Estimates for ideal, clean interfaces

Ba₃Nb₂O₈(0001) (R3̄m)/NaRhO₂(0001) (R3̄m) junction | ML-r²SCAN+rVV10 | work per unit area to separate the interface into two free surfaces: 1.54 J/m2
Fm-3m HfB12(110) on I-42d CuAlS2(110) | ML-r²SCAN+rVV10 (remark: this method failed a lab check: work of separation) | work per unit area to separate the interface into two free surfaces: 2.08 J/m2
Nb₂Se₃(101̄) (P2₁/m)/NaH(100) (Fm3̄m) junction | ML-r²SCAN+rVV10 (remark: this method failed a lab check: work of separation) | work per unit area to separate the interface into two free surfaces: 0.59 J/m2
Zr(0001) (P6₃/mmc)/SiO₂(100) (P4₁2₁2) junction | ML-r²SCAN+rVV10 (remark: this method failed a lab check: work of separation) | work per unit area to separate the interface into two free surfaces: 2.98 J/m2
PrB₆(111) (Pm3̄m)/NbGe₂(0001) (P6₂22) junction | ML-r²SCAN+rVV10 | work per unit area to separate the interface into two free surfaces: 2.26 J/m2
ErMg(111) (Pm3̄m)/LiBr(110) (Fm3̄m) junction | ML-r²SCAN+rVV10 (remark: this method failed a lab check: work of separation) | work per unit area to separate the interface into two free surfaces: 0.67 J/m2
MgTiO₃(101̄4) with a Sr(001) overlayer | ML-r²SCAN+rVV10 (remark: this method failed a lab check: a work of adhesion's change between two substrates) | reversible work per unit area to separate the interface into two free surfaces: 0.99 J/m2
R-3m CaCN2(01-12) on P21/m HfSe3(10-1) | ML-r²SCAN+rVV10 | work per unit area to separate the interface into two free surfaces: 0.7 J/m2
R-3m B13C2(01-12) on Pm-3m TlCl(100) | ML-r²SCAN+rVV10 (remark: this method failed a lab check: work of separation) | work per unit area to separate the interface into two free surfaces: 0.75 J/m2
CsICl₂(123̄2) (R3̄m)/VFeSb(110) (F4̄3m) junction | ML-r²SCAN+rVV10 | work per unit area to separate the interface into two free surfaces: 1.61 J/m2
LaCu₂(0001) (P6/mmm)/NdCd(111) (Pm3̄m) junction | ML-r²SCAN+rVV10 | work per unit area to separate the interface into two free surfaces: 2.39 J/m2
Co(101̄0) (P6₃/mmc)/Hf(101̄1) (P6₃/mmc) junction | ML-r²SCAN+rVV10 | work per unit area to separate the interface into two free surfaces: 4.43 J/m2
HoMg(100) (Pm3̄m)/HfSi(210) (Pnma) junction | ML-r²SCAN+rVV10 | work per unit area to separate the interface into two free surfaces: 2.53 J/m2
R-3c Ni3C(01-12) on P212121 Ag2SiO3(010) | ML-r²SCAN+rVV10 (remark: this method failed a lab check: work of separation) | work per unit area to separate the interface into two free surfaces: 2.44 J/m2
TaSe₃(101̄) (P2₁/m)/Pt₃Te₄(0001) (R3̄m) junction | ML-r²SCAN+rVV10 | work per unit area to separate the interface into two free surfaces: 0.3 J/m2
BaSiO₃(001) (P2₁2₁2₁)/InSe(0001) (R3m) junction | ML-r²SCAN+rVV10 | work per unit area to separate the interface into two free surfaces: 0.27 J/m2
CuZn(110) on VC(001) (rock salt structure) | ML-r²SCAN+rVV10 (remark: this method has passed no lab check, and failed one on pairs that react) | reversible work per unit area to separate the interface into two free surfaces: 2.13 J/m2
P-1 Mg2V2O7(010) on I4/mmm Ba4Sb2O(101) | ML-r²SCAN+rVV10 | work per unit area to separate the interface into two free surfaces: 0.9 J/m2
Re(0001) (P6₃/mmc)/SrPd₂(100) (Fd3̄m) junction | ML-r²SCAN+rVV10 | work per unit area to separate the interface into two free surfaces: 2.93 J/m2
ThN(100) (Fm3̄m)/MnAs(101̄0) (P6₃/mmc) junction | ML-r²SCAN+rVV10 | work per unit area to separate the interface into two free surfaces: 1.67 J/m2
Ir₃Si₄(100) (Pnma)/RbAgO(110) (I4/mmm) junction | ML-r²SCAN+rVV10 (remark: this method failed a lab check: work of separation) | work per unit area to separate the interface into two free surfaces: 0.64 J/m2
Os(0001) (P6₃/mmc)/Ba₂ZnAs₂(010) (Ibam) junction | ML-r²SCAN+rVV10 (remark: this method failed a lab check: work of separation) | work per unit area to separate the interface into two free surfaces: 1.46 J/m2
Ru(0001) on RuSi(110) (caesium chloride structure) | ML-r²SCAN+rVV10 (remark: this method has passed no lab check, and failed one on pairs that react) | reversible work per unit area to separate the interface into two free surfaces: 4.81 J/m2
AuSn(101̄0) (P6₃/mmc)/ZnTe(100) (F4̄3m) junction | ML-r²SCAN+rVV10 (remark: this method failed a lab check: work of separation) | work per unit area to separate the interface into two free surfaces: 0.62 J/m2